Neural-network predictions for known or invented materials

an ML model of a dielectric-dependent hybrid+SOC gives the β-Ga2O3/β-(Al0.625Ga0.375)2O3 heterojunction, coherently strained to (−201)-oriented β-Ga2O3 (remark: this method failed a lab check) a ΔE_v (β-Ga2O3 relative to β-Al1.25Ga0.75O3) of 0.3 eV.
an ML model of a dielectric-dependent hybrid+SOC predicts that LaScO3/NaSbO3 on NdGaO3(001) (remark: this method failed a lab check) has a ΔE_v (LaScO3 relative to NaSbO3) of 1.0 eV.
an ML model of a dielectric-dependent hybrid+SOC predicts that the La0.5Y0.5Al0.25Sc0.75O3/Y0.5Bi0.5ScO3 heterojunction, coherently strained to (001)-oriented LaAl0.5In0.5O3 (remark: this method failed a lab check) has a ΔE_v (La0.5Y0.5Al0.25Sc0.75O3 relative to Y0.5Bi0.5ScO3) of -0.9 eV.
an ML model of a dielectric-dependent hybrid+SOC predicts that CaSnO3/Sr0.5Pb0.5HfO3 on BiInO3(001) (remark: this method failed a lab check) has a ΔE_v (CaSnO3 relative to Sr0.5Pb0.5HfO3) of -1.4 eV.